Machine-learning estimates, not calculations

We ran ML-predicted hybrid DFT (HSE06) on Cu on Si's site next to Zn on Si's site in α-quartz SiO2 (P3221) and found that its pair binding energy (Cu_Si^{-1} + Zn_Si^{-2} → (Cu_Si-Zn_Si)^{-3}, energy cost of separating the pair) is -0.79 eV. We ran ML-predicted hybrid DFT (HSE06) on the germanium-manganese pair (Ge_Sn–Mn_i) in rutile SnO2 and found that its pair binding energy (EF = Ev + Eg/2, energy cost of separating the pair) is 0.45 eV. When the tin-iron pair (Sn_Hf–Fe_i) in monoclinic HfO2 (P2_1/c, #14) is calculated with ML-estimated hybrid DFT (HSE06) (remark: shallow levels aren't counted), the trap level Et − Ev (+4/+3) is 0.77 eV. We ran ML-hybrid DFT (HSE06) on the lithium-nitrogen pair (Li_i–N_i) in Si and found that its pair binding energy (Li_i^{+1} + N_i^{0} → (Li_i-N_i)^{+1}, energy cost of separating the pair) is 0.68 eV. We ran ML-estimated hybrid DFT (HSE06) on Al on Mo's site next to Fe on Mo's site in 2H-MoS2 (P63/mmc) and found that its pair binding energy (p-type limit, EF = Ev, energy cost of separating the pair) is -0.05 eV. When the arsenic-magnesium pair (As_Ga–Mg_Ga) in monoclinic Ga2O3 is calculated with ML-hybrid DFT (HSE06), the pair binding energy (As_Ga^{0} + Mg_Ga^{-1} → (As_Ga-Mg_Ga)^{-1}, energy cost of separating the pair) is 0.1 eV. We ran surrogate hybrid DFT (HSE06) on Be on Sn's site next to Nb on Sn's site in α-SnO (P4/nmm) and found that its pair binding energy (Be_Sn^{0} + Nb_Sn^{+1} → (Be_Sn-Nb_Sn)^{+1}, energy cost of separating the pair) is 0.15 eV. When Ga on W's site next to a vacancy of W in 2H-WSe2 (P63/mmc) is calculated with ML-predicted hybrid DFT (HSE06), the pair binding energy (Ga_W^{-2} + Vac_W^{-1} → (Ga_W-Vac_W)^{-3}, energy cost of separating the pair) is 0.35 eV. We ran ML-hybrid DFT (HSE06) on the tellurium-vacancy pair (Te_Si–Vac_Si) in 4H-SiC (P6_3mc, #186) (remark: shallow levels aren't counted) and found that its trap depth Ec − Et (+2/+1) is 3.07 eV. When the hafnium-indium pair (Hf_Ga–In_Ga) in GaN (gallium nitride) is calculated with estimated hybrid DFT (HSE06), the pair binding energy (n-type limit, EF = Ec, energy cost of separating the pair) is 0.02 eV. We ran surrogate hybrid DFT (HSE06) on the rhenium-copper pair (Re_In–Cu_i) in cubic In2O3 and found that its pair binding energy (Re_In^{+2} + Cu_i^{+1} → (Re_In-Cu_i)^{+3}, energy cost of separating the pair) is -0.38 eV. We ran surrogate hybrid DFT (HSE06) on Br on As's site next to Sc on Ga's site in zinc-blende GaAs (F-43m) and found that its pair binding energy (Br_As^{0} + Sc_Ga^{0} → (Br_As-Sc_Ga)^{0}, energy cost of separating the pair) is 0.4 eV. We ran ML-DFT (r2SCAN) on diffusion of scandium-site lanthanum via scandium vacancies in bixbyite Sc2O3 (3- charge state) and found that its migration barrier is 2.97 eV. We ran ML-estimated DFT (r2SCAN) on diffusion of gallium-site calcium via gallium vacancies in GaP (gallium phosphide) (4- charge state) and found that its migration barrier is 2.22 eV. We ran ML-hybrid DFT (HSE06) on the tantalum-carbon pair (Ta_Hf–C_i) in monoclinic ordered Hf0.5Zr0.5O2 (Pc, #7) (ordered alloy) (remark: shallow levels aren't counted) and found that its trap depth Ec − Et (+1/-1) is 2.17 eV. We ran ML-predicted hybrid DFT (HSE06) on cadmium interstitial migration in diamond-cubic C (neutral charge state) and found that its migration barrier is 4.31 eV. We ran ML-estimated hybrid DFT (HSE06) on the indium-tungsten pair (In_Al–W_Al) in theta-Al2O3 and found that its pair binding energy (In_Al^{0} + W_Al^{+1} → (In_Al-W_Al)^{+1}, energy cost of separating the pair) is 0 eV. We ran ML-predicted hybrid DFT (HSE06) on the chlorine-indium pair (Cl_O–In_Zr) in monoclinic ZrO2 and found that its pair binding energy (Cl_O^{-1} + In_Zr^{-1} → (Cl_O-In_Zr)^{-2}, energy cost of separating the pair) is 0.9 eV. When diffusion of titanium-site iron via titanium vacancies in rutile TiO2 (5- charge state) is calculated with ML-predicted DFT (r2SCAN), the migration barrier is 1.64 eV. We ran ML-predicted hybrid DFT (HSE06) on the silicon-yttrium pair (Si_Zn–Y_In) in monoclinic InGaZnO4 (indium gallium zinc oxide) (P2/m, #10) (ordered alloy) and found that its pair binding energy (neutral pair from neutral constituents, energy cost of separating the pair) is 0.1 eV. When the tin-silicon pair (Sn_Si–Si_i) in β-Si3N4 is calculated with ML-predicted hybrid DFT (HSE06) (remark: shallow levels aren't counted), the trap level Et − Ev (+2/0) is 2.23 eV. We ran surrogate hybrid DFT (HSE06) on Cr migration by the interstitial mechanism in Ge (Fd-3m) (diamond-cubic, charge 0) and found that its migration barrier is 0.55 eV. When the tellurium-zirconium pair (Te_O–Zr_Si) in zircon (ZrSiO4) is calculated with surrogate hybrid DFT (HSE06), the pair binding energy (neutral pair from neutral constituents, energy cost of separating the pair) is 0.49 eV. We ran estimated hybrid DFT (HSE06) on the manganese-lithium pair (Mn_Al–Li_i) in AlN (aluminum nitride) and found that its pair binding energy (Mn_Al^{-1} + Li_i^{+1} → (Mn_Al-Li_i)^{0}, energy cost of separating the pair) is 0.9 eV. We ran estimated hybrid DFT (HSE06) on the tin-tungsten pair (Sn_Y–W_Y) in C-type Y2O3 and found that its pair binding energy (Sn_Y^{-1} + W_Y^{-1} → (Sn_Y-W_Y)^{-2}, energy cost of separating the pair) is 0.65 eV. When the scandium-fluorine pair (Sc_Be–F_i) in wurtzite BeO (P6_3mc, #186) is calculated with surrogate hybrid DFT (HSE06), the pair binding energy (Sc_Be^{+1} + F_i^{0} → (Sc_Be-F_i)^{+1}, energy cost of separating the pair) is 0.72 eV. When the lithium-lithium pair (Li_Ge–Li_Ge) in tetragonal GeO2 is calculated with ML-hybrid DFT (HSE06) (remark: shallow levels aren't counted), the trap level Et − Ev (-3/-4) is 2.47 eV. We ran ML-hybrid DFT (HSE06) on C on Zn's site next to interstitial Zn in wurtzite ZnO (P63mc) (remark: shallow levels aren't counted) and found that its trap depth Ec − Et (+2/+1) is 0.34 eV. We ran ML-predicted hybrid DFT (HSE06) on Cd on Ga's site next to interstitial F in zinc-blende GaSb (F-43m) and found that its pair binding energy (neutral pair from neutral constituents, energy cost of separating the pair) is 0.43 eV.